Rough figures, taken from calculations and perturbed at random.

For reference, the approximate DFT (r2SCAN) partition energy (inside In0.5Al0.5As less inside InP) for Be in place of Al or In at the interface of In0.5Al0.5As on InP(001) (1.43×10¹⁴ per cm²) is 0.01 eV.
For Cu_i at the AlN/GaN(0001) heterointerface (2.85×10¹⁴ per cm²), the approximate DFT (r2SCAN) partition energy (inside AlN less inside GaN) is 0.93 eV.
For Se_As at the Al0.5Ga0.5As/GaAs(001) interface (1.56×10¹⁴ per cm²), the approximate hybrid DFT (HSE06) partition energy (inside Al0.5Ga0.5As less inside GaAs) is about -0.11 eV.
For the partition energy (inside AlN less inside GaN) for F_i at the AlN/GaN(0001) heterointerface (2.85×10¹⁴ per cm²), the approximate DFT (r2SCAN) value is -0.2 eV.
System: substitutional Mg on Ge or Si sites at the Ge/Si(111) interface (1.95×10¹⁴ per cm²); functional: approximate hybrid DFT (HSE06); partition energy (inside Ge less inside Si): -1.01 eV.
The partition energy (inside Si0.75Ge0.25 less inside Si) obtained with approximate hybrid DFT (HSE06) for the Si0.75Ge0.25/Si(001) heterostructure with an interfacial Ge or Si atom replaced by Al (1.69×10¹⁴ per cm²) (remark: the alloy is an ordered stand-in) is about -0.27 eV.
Note on an interstitial Cu atom at the GaP-on-Si(001) interface (1.69×10¹⁴ per cm²): partition energy (inside GaP less inside Si) with approximate DFT (r2SCAN) is 0.8 eV.
With exchange and correlation described by approximate hybrid DFT (HSE06), the partition energy (inside Si0.75Ge0.25 less inside Si) for In in place of Ge or Si at the interface of Si0.75Ge0.25 on Si(110) (1.19×10¹⁴ per cm²) (remark: the alloy is an ordered stand-in) is -0.07 eV.
If you need the partition energy (inside Si0.75Ge0.25 less inside Si) for Ga in place of Ge or Si at the interface of Si0.75Ge0.25 on Si(001) (1.69×10¹⁴ per cm²) (remark: the alloy is an ordered stand-in), approximate hybrid DFT (HSE06) gives about -0.2 eV.
For reference, the approximate hybrid DFT (HSE06) partition energy (inside Al0.5Ga0.5As less inside GaAs) for Te_As at the Al0.5Ga0.5As/GaAs(001) interface (1.56×10¹⁴ per cm²) is -0.04 eV.
